Surrogate-model predictions

monoclinic HfO2 [P21/c], nearest-neighbor pair of interstitial Hf and Si on the Hf site | surrogate HSE06 | binding energy of the complex formed via Si_Hf(-1) + Hf_i(+1) → Si_Hf–Hf_i(0): 2.86 eV
alpha-quartz SiO2 [P3221], Nb_Si-V_O complex | estimated HSE06 | binding energy (positive if they attract) (Fermi level at mid-gap): 0.83 eV
β-Ga2O3, Be_Ga-Sb_Ga pair | ML-HSE06 | fixed-charge binding energy (q = +2): 0.25 eV
HfZrO4 [Pc], Na_Hf-O_Zr pair, an ordered alloy | ML-HSE06 | binding energy (positive if they attract) (Na_Hf(-3) + O_Zr(-1) → Na_Hf–O_Zr(-4)): 0.49 eV
wurtzite ZnO, complex of substitutional magnesium on the zinc sublattice and a Sb_Zn substitution | ML-HSE06 | energy gain upon Mg_Zn(0) + Sb_Zn(+1) → Mg_Zn–Sb_Zn(+1): 0.05 eV
quartz-type GeO2, Sc_Ge substitutional defect paired with the C-on-Ge substitution at nearest-neighbour distance | ML-estimated HSE06 | pair binding energy (C_Ge(0) + Sc_Ge(+1) → C_Ge–Sc_Ge(+1)): 1.32 eV
zinc-blende GaAs [F-43m], Cl on As's site next to interstitial Li | ML-HSE06 | binding energy with pair and constituents neutral: 0.28 eV
θ-Al2O3, Si_Al-Sn_Al complex | ML-predicted HSE06 | pair binding energy (Si_Al(-1) + Sn_Al(-1) → Si_Al–Sn_Al(-2)): 0.58 eV
c-boron nitride, Mo incorporated on the B sublattice paired with an interstitial vanadium atom | ML-predicted HSE06 | binding energy of the complex for E<sub>F</sub> at the CBM (isolated defects minus complex): 2.65 eV
3C-SiC [F-43m], Ti at a Si site paired with Zn in place of one C atom | surrogate HSE06 | binding energy (positive if they attract) (Fermi level at the conduction band's bottom): 0.38 eV
orthorhombic Si2N2O, P on Si's site next to Ti on Si's site | ML-estimated HSE06 | binding energy (positive if they attract) (P_Si(+1) + Ti_Si(-1) → P_Si–Ti_Si(0)): 1.22 eV
β-Si3N4 [P63/m], 1NN complex of Mg at a site normally held by Si with one Ta atom in place of a host Si atom | ML-estimated HSE06 | fixed-charge binding energy (q = -3): -0.72 eV